{"compound": "BiSc3O6", "space_group": "R-3", "system": "Sc vacancy", "method": "ML-r2SCAN+rVV10 with HSE06 band edges", "remark": "further charges may be stable", "(0/−) level relative to the valence band maximum [eV]": 0.61}
{"compound": "non-crystalline Si0.72P0.18Al0.1O2.04", "method": "ML-r2SCAN+rVV10", "remark": "a learned potential made the glass", "tensile modulus [GPa]": 65}
{"compound": "trigonal SiO2(10-10)/RhGaZnO4(11-20) [R3m]", "method": "ML-r2SCAN+rVV10", "remark": "this method failed a lab check", "W_sep [J/m^2]": 3.01}
{"compound": "KNiSnHg3Ir", "space_group": "P6/mmm", "method": "ML-LDA", "formation energy from the elements [eV atom⁻¹]": 0.00}
{"compound": "Nb4Al3(30-31) surface", "space_group": "P6/mmm, #191", "method": "ML-r2SCAN", "E_vac − EF [eV]": 4.10}
{"compound": "HgVF6", "space_group": "R-3, #148", "method": "ML-r2SCAN and HSE06", "electronic part of the relative permittivity (εel)": 2.66}
{"compound": "In5NiPd7", "space_group": "R-3m", "method": "ML-r2SCAN", "plasma frequency [eV]": 4.43}
{"compound": "Pm-3m Mg3NF3(100) on F-43m CdS(110)", "method": "ML-r2SCAN+rVV10", "remark": "this method failed a lab check", "W_sep [J/m^2]": 0.57}
{"compound": "non-crystalline Al17As44Se39", "method": "ML-r2SCAN+rVV10", "remark": "a learned potential made the glass", "formation energy E_f [eV atom⁻¹]": -0.31}
{"compound": "Ba4ZnO5", "space_group": "Ia-3, #206", "method": "ML-r2SCAN, with HSE06's ε∞", "ε(0)": 27.0}
{"compound": "HgF", "space_group": "I4/mmm, #139", "method": "ML-r2SCAN+D4", "estimated band-gap energy [eV]": 1.86}
{"compound": "Sc2MgSbO6", "space_group": "P21/c", "method": "ML-r2SCAN", "remark": "without LO-TO splitting", "highest-frequency Γ mode without LO–TO splitting [cm-1]": 663}
{"compound": "BaSrMgP2", "space_group": "Cmc2_1, #36", "system": "T/K = 300", "method": "ML-r2SCAN+rVV10", "monoisotopic lattice thermal conductivity [W/m·K]": 2.85}
{"compound": "Li3NpCl6", "space_group": "R-3, #148", "method": "ML-r2SCAN+rVV10", "formation energy from the elements [eV atom⁻¹]": -2.24}
{"compound": "Si2N2O(110) (sinoite structure) with an Al(111) overlayer", "method": "ML-r2SCAN+rVV10", "remark": "this method failed a lab check", "W_sep [J/m^2]": 1.65}
{"compound": "BeCN2", "space_group": "I-42d", "system": "interstitial H, in the growth that favours it most", "method": "ML-r2SCAN with HSE06 band edges", "remark": "further charges may be stable", "defect formation energy at mid-gap [eV]": 2.21}
{"compound": "Cmcm TaB(010) on P-4m2 InGaSb2(100) [zincblende (110)]", "method": "ML-r2SCAN+rVV10 with HSE06 band edges", "remark": "this method failed a lab check", "Ec − EF at the interface [eV]": 0.00}
{"compound": "HgMgTe (Hg fraction 0.625)–CdSeTe (Te fraction 0.4375) heterointerface, (001) orientation, at the in-plane lattice constant of CdTe", "method": "ML-HSE06 + SOC", "remark": "this method failed a lab check", "VBO (first layer relative to the second layer) [eV]": 0.26}
{"compound": "β-Ga2O3–β-Al0.25In0.5Ga1.25O3 heterointerface, (010) orientation, at the in-plane lattice constant of β-Al1.5Ga0.5O3", "method": "an ML model of a dielectric-dependent hybrid + SOC", "remark": "this method failed a lab check", "CBO (second layer relative to the first layer) [eV]": -0.41}
{"compound": "AlO", "space_group": "Imm2, #44", "method": "ML-r2SCAN", "isotope-pure κph at T = 300 K, averaged over directions (BTE, r2SCAN) [W/m·K]": 50}
{"compound": "amorphous SiO2/HfO2 with an oxide layer of 50% Cs and 50% Zr, at 3.6×10¹⁴ cations/cm²", "method": "ML-r2SCAN", "remark": "a learned potential made the glass; this method failed a lab check; the HfO2 is largely crystalline", "gate threshold voltage shift [V]": -1.140}
{"compound": "NaCdCl3", "space_group": "Pnma", "method": "ML-r2SCAN+rVV10", "bulk modulus B0 [GPa]": 32.1}
{"compound": "WO3(−101) (monoclinic tungsten trioxide structure) with a RuAl(110) overlayer", "method": "ML-r2SCAN+rVV10 with HSE06 band edges", "Ec − EF at the interface [eV]": -0.04}
{"compound": "ScRhAgSn2", "space_group": "P4/nmm, #129", "method": "ML-HSE06", "estimated band-gap energy [eV]": 0.00}
{"compound": "WMnCoIr", "space_group": "Pmmm", "system": "(120) surface", "method": "ML-r2SCAN", "surface energy [J/m^2]": 2.69}
{"compound": "SiGe(100)–Rh3Se8 interface", "method": "ML-r2SCAN with HSE06 band edges", "remark": "this method failed a lab check", "Ec − EF at the interface [eV]": 0.52}
{"compound": "Mg2GeSb4Pd4Au4", "space_group": "P3m1", "method": "ML-r2SCAN+rVV10", "estimated band-gap energy [eV]": 0.00}
{"compound": "K2CoFe(PO4)2(OH)2", "space_group": "P-1, #2", "method": "ML-r2SCAN+U", "electron effective mass [m0]": 28}
{"compound": "cubic La(100)/tetragonal GeO2(100)", "method": "ML-r2SCAN+rVV10", "remark": "this method failed a lab check", "W_sep [J/m^2]": 3.72}
{"compound": "Ac3InS6", "space_group": "Cmc2_1, #36", "method": "ML-r2SCAN", "remark": "without LO-TO splitting", "highest-frequency Γ mode without LO–TO splitting [cm-1]": 328}
{"compound": "non-crystalline Ge31Se30Si7Te32", "method": "ML-r2SCAN+D3", "remark": "a learned potential made the glass", "energy of formation [eV atom⁻¹]": -0.08}
{"compound": "Y2Fe3Os", "space_group": "R-3m", "method": "ML-r2SCAN", "formation energy from the elements [eV atom⁻¹]": -0.10}